Machine-learning estimates, not calculations

surrogate HSE06 run on diamond-cubic Ge (Fd-3m), Ag on Ge's site next to Zn on Ge's site (remark: shallow levels aren't counted) finished: (3-/2-) level relative to the valence band maximum = 0.7 eV
ML-HSE06 run on zinc telluride, Se incorporated on the Te sublattice neighboring Zr incorporated on the Zn sublattice (remark: shallow levels aren't counted) finished: (0/2+) level relative to the valence band maximum = 1.18 eV
ML-HSE06 run on cadmium telluride, Br incorporated on the Te sublattice neighboring vanadium at an interstitial site (remark: shallow levels aren't counted) finished: (0/+) level's depth below the conduction band minimum = 0.14 eV
surrogate r2SCAN run on MgO (Fm-3m), La migration by the vacancy mechanism, rock-salt, on Mg's site, paired with a vacancy of Mg, charge -1 finished: migration barrier = 3.07 eV
ML-estimated HSE06 run on 2H-molybdenum disulphide, C incorporated on the S sublattice neighboring O at an interstitial site (remark: shallow levels aren't counted) finished: (-/0) level relative to the valence band maximum = 0.95 eV
ML-estimated r2SCAN run on monoclinic hafnia, Mg interstitial migration, net charge 0 finished: migration barrier = 2.21 eV
estimated HSE06 run on zinc-blende GaAs (F-43m), O on As's site next to Sb on Ga's site finished: complex binding energy (neutral defects, positive means attraction) = 2.11 eV
estimated HSE06 run on aluminum nitride, Ge incorporated on the Al sublattice neighboring Li at an interstitial site finished: complex binding energy (Ge_Al^- + Li_i^+ → (Ge_Al–Li_i)^0, positive means attraction) = 1.19 eV
ML-HSE06 run on wurtzite ZnO (P63mc), Al on Zn's site next to Ge on Zn's site finished: complex binding energy (Al_Zn^+ + Ge_Zn^0 → (Al_Zn–Ge_Zn)^+, positive means attraction) = -0.02 eV
ML-estimated HSE06 run on sapphire (aluminum oxide), La incorporated on the Al sublattice neighboring Sc incorporated on the Al sublattice (remark: shallow levels aren't counted) finished: (2-/0) level relative to the valence band maximum = 7.73 eV
ML-estimated r2SCAN run on orthorhombic yttrium fluoride, Ge interstitial migration, net charge +4 finished: migration barrier = 2.05 eV
estimated HSE06 run on alpha-quartz germania (P3121), Ni incorporated on the Ge sublattice neighboring H at an interstitial site finished: complex binding energy (neutral defects, positive means attraction) = 4.16 eV
ML-HSE06 run on 4H-silicon carbide, Hf incorporated on the C sublattice neighboring the C self-interstitial (remark: shallow levels aren't counted) finished: (+/2+) level relative to the valence band maximum = 1.6 eV
ML-HSE06 run on β-gallium(III) oxide (C2/m), B incorporated on the Ga sublattice neighboring Mg incorporated on the Ga sublattice finished: complex binding energy (neutral defects, positive means attraction) = 0.54 eV
ML-predicted HSE06 run on cubic boron nitride, F incorporated on the N sublattice neighboring O incorporated on the N sublattice (remark: shallow levels aren't counted) finished: (+/2+) level relative to the valence band maximum = 2.73 eV
ML-estimated HSE06 run on aluminum arsenide, Na incorporated on the Al sublattice neighboring an Al-site vacancy (remark: shallow levels aren't counted) finished: (-/0) level relative to the valence band maximum = 0.72 eV
ML-estimated HSE06 run on bixbyite indium(III) oxide, migration of the Se_O–V_O pair, doubly positive finished: migration barrier = 2.28 eV
ML-estimated HSE06 run on silicon, substitutional Al neighboring substitutional Zn finished: complex binding energy (Al_Si^- + Zn_Si^0 → (Al_Si–Zn_Si)^-, positive means attraction) = 0.89 eV
surrogate r2SCAN run on rhodium metal, F interstitial migration finished: migration barrier = 0.78 eV
ML-predicted HSE06 run on gallium nitride, C incorporated on the N sublattice neighboring Fe at an interstitial site finished: complex binding energy (C_N^- + Fe_i^+ → (C_N–Fe_i)^0, positive means attraction) = 0.94 eV
surrogate HSE06 run on HfZrO4 (Pc), Ba on Zr's site next to interstitial O, an ordered alloy finished: complex binding energy (Ba_Zr^2- + O_i^0 → (Ba_Zr–O_i)^2-, positive means attraction) = 0.82 eV
ML-estimated HSE06 run on monoclinic ZrO2 (P21/c), Be on Zr's site next to a vacancy of Zr finished: complex binding energy (Be_Zr^0 + V_Zr^0 → (Be_Zr–V_Zr)^0, positive means attraction) = 1.47 eV
ML-r2SCAN run on rock salt tantalum carbide, migration of the Zr_Ta–V_Ta pair finished: migration barrier = 4.93 eV
surrogate HSE06 run on zircon-type hafnium silicate, Sr incorporated on the Si sublattice neighboring a Hf-site vacancy finished: complex binding energy (Sr_Si^2- + V_Hf^4- → (Sr_Si–V_Hf)^6-, positive means attraction) = -1.24 eV